Surrogate-model predictions for possibly hypothetical materials (not calculations).

When ScCrO3 (scandium chromite) in R3c, no. 161 is calculated with ML-r²SCAN, the hole Frohlich coupling is 3.3.